ML estimates for materials that may not exist (not first-principles results):

When the interface between RuAl(110) and NiGe(111) is calculated with ML-r²SCAN+rVV10 (remark: this method failed a lab check), the ideal work of separation (W$_{sep}$) is 3.28 J/m2.
We ran an ML model of a dielectric-dependent hybrid+SOC on the interface of LaAlO$_3$ with NaSbO$_3$, coherently strained to (001)-oriented NaNbO$_3$ (remark: this method failed a lab check) and found that its barrier height for holes going from LaAlO$_3$ to NaSbO$_3$ is 0.81 eV.
We ran ML-r²SCAN+rVV10 on Mg$_4$Mn$_3$Ni$_2$O$_9$ [C2/c] and found that its shear modulus is 101 GPa.
We ran ML-r²SCAN+rVV10 on the Tl$_3$BrCl$_2$ (001) surface [Immm] and found that its ionization energy is 5.70 eV.
When Ir2 Pr1 Tb2 [#139] is calculated with ML-r2SCAN meta-GGA, the resistivity ρ at 300 K is 33.9 uOhm cm.
When amorphous Mg54Si40Al6 oxide is calculated with ML-r2SCAN meta-GGA (remark: a learned potential made the glass), the low-frequency dielectric constant is 7.6.
We ran ML-r²SCAN+rVV10 on Mn$_3$Te$_2$Br$_2$ [C2/m] and found that its electron band mass is 0.95 m_e.
When the interface of In$_x$Al$_{1-x}$As (x = 0.5) with In$_{0.6875}$Ga$_{0.3125}$As$_{0.3125}$P$_{0.6875}$, coherently strained to (001)-oriented InP is calculated with ML-HSE06+SOC (remark: this method failed a lab check), the barrier height for holes going from In$_{0.5}$Al$_{0.5}$As to In$_{0.6875}$Ga$_{0.3125}$As$_{0.3125}$P$_{0.6875}$ is -0.05 eV.
We ran ML-r2SCAN meta-GGA on YNdO$_3$ [Pnma] and found that its electron band mass is 1.59 m_e.
We ran ML-r²SCAN+rVV10 on NbP(001)/SrZn$_2$As$_2$(10$\bar{1}$1) (remark: this method failed a lab check) and found that its separation work is 2.09 J/m2.
When KBiOTe [P4/nmm] is calculated with ML-HSE06 hybrid DFT, the estimated electronic band gap is 1.18 eV.
When the (116) surface of CuGa2AsSe2 [I-4m2] (from the bulk band edges) is calculated with ML-HSE06 hybrid DFT, the ionization energy is 5.32 eV.